Q: What does ML-r2SCAN+U give for PdVSbO6 (No. 102) (remark: without LO-TO splitting)?
A: The highest optical phonon frequency at Γ is 766 cm⁻¹.

Task: estimate the ML-PBEsol with spin–orbit coupling result for GaNiBi (No. 216).
Answer: electron-phonon resistivity at 300 K 18.5 μΩ·cm